crystal	symmetry	method	result
BeHgSi2As4	P63/m	ML-r²SCAN	mean linear CTE at 300 K 6.6 ppm/K
intermetallic La3Cu11	Immm	ML-r2SCAN, quasi-harmonic to first order	αV/3 at 300 K (r2SCAN) 16.2 ppm/K
AgS2O7	I4/mmm	ML-r²SCAN	mean linear CTE at 300 K 20.2 ppm/K
HfGe2Mo2P2Se17	Cmc2_1	ML-r2SCAN+rVV10, quasi-harmonic to first order	αV/3 at 300 K (r2SCAN) 12.9 ppm/K